| formula | space group | system | functional | formation enthalpy [eV] |
|---|---|---|---|---|
| Ni2CuAl | Fm-3m | neutral Ni vacancy, Ni-rich | ML-r²SCAN | 1.09 |
| Ni6Au5 | P1 | neutral Ni vacancy, Ni-rich | ML-r²SCAN | 0.44 |
| Au2SiO3 | #36 | neutral vacant O site, O-rich | ML-r2SCAN+rVV10 | 3.34 |
| AuI3 | #14 | neutral vacant I site, I-rich | ML-r2SCAN+rVV10 | 0.97 |